Surrogate-model predictions for known or invented materials

Compound	Space group	Method	Vibrational Helmholtz energy A$_{vib}$ at 100 K [meV per atom]
Na$_7$La$_3$Cd$_4$Hg$_2$Te$_{14}$	P2$_1$/c	ML-r2SCAN+rVV10	7.5
CaSe2F10	C2/c	ML-r2SCAN+rVV10	50.3
strontium bromide SrBr$_2$	P$\bar{6}$2m	ML-r2SCAN+rVV10	9.7
Ti$_{12}$Zn$_2$Sn$_2$P$_3$N$_3$	P3m1	ML-DFT-r2SCAN	48.6